Estimates from a network trained on simulations for possibly hypothetical materials.

Formula	Space group	Functional	Predicted least direct gap [eV]
U(PO4)F2	#59	ML-r²SCAN+rVV10	1.6
TiPtGe	F-43m	ML-r²SCAN+rVV10	1.9
Ag2Li2Cu6Be2As4Se13	#23	ML-hybrid DFT (HSE06)	1.4
Ag2WO4	P-1	ML-DFT (r2SCAN)	1.9
FrTlBa2TiNb2O10	#9	ML-DFT (r2SCAN)	2.5
Ni2AlScO5	#187	ML-r²SCAN+U	2.9
HgAu2F8	P21/c	ML-hybrid DFT (HSE06)	3.8
RuC6N4H12Cl2	#2	ML-hybrid DFT (HSE06)	4.2